Approximate values from a learned model:

## Al3Fe4O12Y (space group R32), point defect V_O
ML-r2SCAN, against HSE06's band edges results
depth ΔE of the deepest defect level from the closer of Ec and Ev: 1.48 eV

## Ag2GeSSe2 (space group Cmc21), point defect H_i
ML-r2SCAN+rVV10, against HSE06's band edges results
depth ΔE of the deepest defect level from the closer of Ec and Ev: 0.332 eV